Surrogate-model predictions

| Compound | Functional | Remark | Work of separation (WoS) [J/m²] |
|---|---|---|---|
| I4/mmm In(001) on Cmc21 Ca3Ti2O7(100) | ML-r2SCAN+rVV10 | this method failed a lab check: work of separation | 0.69 |
| WC(11$\bar{2}$0)/BaPd(111) | ML-r2SCAN+rVV10 | - | 2.63 |